These calculated values have been blurred a little, so none is exact.

Within approximate HSE06, the binding energy for neutral defects (energy cost of separating the pair) for the Ge_Zr-Sc_Zr associate in m-ZrO₂ comes to 0.59 eV.
Approximate HSE06 | the Si_La-Y_La associate in hexagonal La₂O₃ (No. 164) | binding energy for neutral defects (energy cost of separating the pair) | 0.10 eV
Using approximate HSE06, we find that the binding energy for neutral defects (energy cost of separating the pair) for the Si_As-Zn_Ga associate in GaAs is -0.23 eV.
The approximate HSE06 number for the binding energy for neutral defects (energy cost of separating the pair) of Mg on Zn's site next to Zn on Ga's site in InGaZnO4 (P2/m, an ordered alloy) is 0.32 eV.
Evaluating the binding energy for neutral defects (energy cost of separating the pair) for the Be_Si-Fᵢ associate in 4H-SiC (No. 186) (remark: Be_Si–F_i can rearrange into a lower defect) with approximate HSE06 gives 4.4 eV.
Property: binding energy for neutral defects (energy cost of separating the pair); system: the Hᵢ-Hᵢ associate in baddeleyite-type HfO₂; approximate HSE06 value: 3.75 eV.
Going by approximate HSE06, the binding energy for neutral defects (energy cost of separating the pair) for Al on C's site next to interstitial C in C (Fd-3m) should be 3.11 eV.
Applied to the Va_Hf-Hᵢ associate in zircon-type HfSiO₄, approximate HSE06 gives the binding energy for neutral defects (energy cost of separating the pair) as 6.1 eV.
In approximate HSE06, the binding energy for neutral defects (energy cost of separating the pair) associated with the Oᵢ-Oᵢ associate in monoclinic InGaZnO₄ (No. 10, ordered alloy) is -0.49 eV.
In this work, the binding energy for neutral defects (energy cost of separating the pair) for the As_N-Ge_Ga associate in GaN at the approximate HSE06 level is about 0.06 eV.
